Machine-learning estimates, not calculations

estimated r2SCAN+rVV10 gives Fm-3m VH2(111) on P6/mmm ThIr5(10-10) a work of separation of 3.1 J/m2. estimated r2SCAN+rVV10 gives YCuO2(10-10) covered by TlErS2(0001) a work of separation of 0.3 J/m2. estimated r2SCAN+rVV10 predicts that Fd-3m LiZn(110) on P63/mmc AgAlO2(10-10) (remark: this method failed a lab check: work of separation) has a work of separation of 1.8 J/m2. estimated r2SCAN+rVV10 predicts that SrPd5(0001) covered by Co2AlSi2(0001) has a work of separation of 4.2 J/m2. estimated r2SCAN+rVV10 gives Ir3Ge7(110) covered by Al(100) a work of separation of 2.4 J/m2. estimated r2SCAN+rVV10 gives Hf(0001) on B-terminated ScB2(0001) (aluminium diboride structure) (remark: this method has passed no lab check, and failed one on pairs that react) a work of separation of 7.8 J/m2. estimated r2SCAN+rVV10 predicts that Rh(111) on BaWO4(101) (scheelite structure) (remark: this method failed a lab check: a work of adhesion's change between two substrates) has a work of separation of 0.7 J/m2. estimated r2SCAN+rVV10 predicts that Ca3BN3(110) covered by IrSi(101) (remark: this method failed a lab check: work of separation) has a work of separation of 1.9 J/m2. estimated r2SCAN+rVV10 predicts that HfW2(100) covered by LaCu2(10-11) has a work of separation of 3.5 J/m2. estimated r2SCAN+rVV10 gives Fm-3m ThGe(100) on Pm-3n Mo3Si(100) a work of separation of 2.8 J/m2. estimated r2SCAN+rVV10 gives R-3 NaBiO3(0001) on R-3 La4Ti3O12(01-12) a work of separation of 1.4 J/m2. estimated r2SCAN+rVV10 predicts that PdCu3(100) covered by Nb3Sn(100) has a work of separation of 3.6 J/m2. estimated r2SCAN+rVV10 gives Li2CeN2(0001) covered by Ac(111) (remark: this method failed a lab check: work of separation) a work of separation of 0.5 J/m2. estimated r2SCAN+rVV10 predicts that Ni(001) on BN(110) (zinc blende structure) (remark: this method failed its lab check) has a work of separation of 2.3 J/m2. estimated r2SCAN+rVV10 predicts that P63/mcm Ti5Si3(10-10) on Fd-3m LiZn(110) has a work of separation of 2.7 J/m2. estimated r2SCAN+rVV10 gives CsF(100) covered by CaZn2As2(0001) a work of separation of 0.4 J/m2.